Rough figures, taken from calculations and perturbed at random

[approximate HSE06] rutile TiO2, Ga_Ti-H_i pair (remark: sensitive to the host's soft mode): binding energy (positive if they attract) (between neutral defects) = 2.94 eV
[approximate HSE06] monoclinic HfO2 [P21/c], single S atom replacing O with a single Si atom replacing Hf as its nearest neighbour (remark: S_O–Si_Hf(+4) has rearranged away from the named sites; a level of S_O–Si_Hf may be missing): ε(+4/0) above the valence band maximum = 2 eV
[approximate HSE06] α-Al2O3 [R-3c], C on Al's site next to F on O's site (remark: C_Al–F_O can rearrange into a lower defect): binding energy associated with C_Al(+1) + F_O(+1) → C_Al–F_O(+2) = 0.6 eV
[approximate HSE06] α-quartz SiO2, single C atom replacing Si immediately neighbouring Zr substituting for Si: ε(0/-1) − E_V = 6.78 eV
[approximate HSE06] β-Ga2O3 [C2/m], Li on the Ga sublattice paired with one H atom in an interstitial position at nearest-neighbour distance: +1/0 thermodynamic level (from VBM) = 1.57 eV
[approximate HSE06] diamond cubic Si [Fd-3m], single In atom replacing Si immediately neighbouring the Si monovacancy: thermodynamic -1/-2 level above the valence band = 1.69 eV
[approximate HSE06] wurtzite GaN [P63mc], C replacing a N atom next to a Sc atom occupying a Ga site: E(0/-1) − E_VBM = 1.8 eV
[approximate HSE06] B4 ZnO, vacancy on the O sublattice and a vacancy on the O sublattice on neighbouring sites: ε(+2/0) − E_V = 1.51 eV
[approximate HSE06] 4H-SiC, Al on Si's site next to interstitial O: binding energy of the complex formed via Al_Si(-1) + O_i(+1) → Al_Si–O_i(0) = 1.15 eV
[approximate HSE06] monoclinic ZrO2, Zr vacancy beside Ti on the Zr site (remark: some electrons of Ti_Zr–v_Zr(-5) may be the host's own; Ti_Zr–v_Zr(-5) may not be converged; Ti_Zr–v_Zr can rearrange into a lower defect; v_Zr can rearrange into a lower defect): pair binding energy at total charge -5 = -0.29 eV
[approximate HSE06] 2H-AlN, complex of a Be_Al substitution and Mg replacing an Al atom: binding energy (positive if they attract) (Be_Al(0) + Mg_Al(0) + h⁺ → Be_Al–Mg_Al(+1)) = 0.21 eV
[approximate HSE06] bixbyite Sc2O3, complex of substitutional N on the O site and Al on the Sc sublattice at nearest-neighbour separation (remark: the host may rearrange around Al_Sc–N_O(+3)): complex binding energy, Al_Sc(0) + N_O(+3) → Al_Sc–N_O(+3) = 0.92 eV